At the ML-r2SCAN+rVV10 level, the Ba(110)/LiCl(001) interface (remark: this method failed a lab check) shows a W_sep of 0.22 J/m2.
At the ML-r2SCAN+rVV10 level, melt-quenched amorphous Zn0.48Sr0.42Zr0.1O1.1 (remark: a learned potential made the glass) shows a per-atom formation energy of -2.47 eV per atom.
According to ML-r2SCAN+U, MgNi3F8 [R-3m, rhombohedral] has a shear modulus of 35.2 GPa.
At the ML-r2SCAN meta-GGA level, Ba2Mo2O4(OH)F7 [P1, triclinic] shows a bulk modulus B0 of 42.7 GPa.
At the ML-r2SCAN meta-GGA level, Au3Tl on amorphous ZrO2 (remark: a learned potential made the glass) shows a work of adhesion Wad for rigid separation of 0.40 J/m2.
At the ML-HSE06 with spin–orbit coupling level, the Si0.625Ge0.3125Sn0.0625–Si0.875Ge0.09375Sn0.03125 heterointerface on Si0.25Ge0.75(001) (remark: this method failed a lab check) shows a VBO (Si0.625Ge0.3125Sn0.0625 − Si0.875Ge0.09375Sn0.03125) of 0.12 eV.
According to an ML model of the study of a defect (r2SCAN, against HSE06's band edges), interstitial N (N_{i}) in Sc2Te3 (scandium sesquitelluride) [Fddd, orthorhombic] (remark: further charges may be stable) has a defect formation energy for a midgap Fermi level, minimized over the allowed atomic chemical potentials of 2.58 eV.
According to ML-r2SCAN with HSE06 band edges, ErPt2 on Si(111), with segregated F (remark: this method failed a lab check; 4f levels left out) has an electron barrier height of 0.57 eV.
According to ML-r2SCAN+rVV10 with HSE06 band edges, P4/mmm TiAl(101) on R-3 ZnPtF6(01-12) (remark: this method failed a lab check) has an electron barrier height of 1.10 eV.
At the ML-r2SCAN, quasi-harmonic to first order level, Ti4IrN2 [Cmcm, orthorhombic] shows a direction-averaged linear expansion coefficient αL(300 K) computed with the r2SCAN functional of 7.0 ×10⁻⁶ K⁻¹.
According to ML-r2SCAN meta-GGA, a neutral N vacancy (VN) in Ba3Ga2N4 [C2/c, monoclinic] (N-rich limit) has a formation enthalpy of 2.17 eV.
According to ML-r2SCAN+U, CsYTi2O6 [P-1] has a heat of formation of -3.31 eV per atom.
At the ML-r2SCAN meta-GGA level, MgSbBi [F-43m, cubic] shows an electrical resistivity at 300 K of 52 uOhm cm.
At the ML-r2SCAN meta-GGA level, the (10-11) surface of ZrSn2O6 [P-31m] shows an E_vac − E_VBM of 7.29 eV.
According to ML-r2SCAN meta-GGA, CoZn on amorphous SiO2 (remark: a learned potential made the glass; this method failed a lab check) has a metal gate effective work function of 3.88 eV.
At the ML-r2SCAN+rVV10 level, K2BSe4 [P21/c, monoclinic] shows an isotope-pure κph at T = 300 K, averaged over directions (BTE, r2SCAN) of 0.50 W/(m K).
According to ML-HSE06 hybrid DFT, Cs2Na3InO4 [P21/c, monoclinic] has an estimated band gap of 3.68 eV.
According to ML-r2SCAN+rVV10 with HSE06 band edges, the Ce(001)/Hf-terminated SrHfO3(101) interface has an electron barrier height of 1.26 eV.
According to ML-r2SCAN with HSE06 band edges, an In antisite on the Si site (InSi) in BeIn2SiS4 [P-1, triclinic] (at the chemical potential limit most favorable to the defect) (remark: further charges may be stable) has a defect formation energy at mid-gap of 0.55 eV.
At the ML-r2SCAN meta-GGA level, Mg2CoH5 (dimagnesium cobalt pentahydride) [P4/nmm, tetragonal] shows a r2SCAN electronic dielectric constant of 7.17.
At the ML-r2SCAN with HSE06 band edges level, Ta3Sb on ZnO(000-1) (remark: this method failed a lab check) shows an electron barrier height of 0.20 eV.
According to ML-r2SCAN meta-GGA, YIr8RhW2 [C2/m] has a heat of formation of -0.40 eV per atom.
At the ML-RPBE level, a CrTi2Se4(010) slab [C2/m, monoclinic] shows a DFT-RPBE adsorption energy E_ads of H of 0.35 eV.
According to ML-DD-RSH-CAM, interstitial H (H_{i}) in InGaN2 [I-42d, tetragonal] (remark: further charges may be stable) has a transition level ε(+1/0) measured from the VBM of 1.60 eV.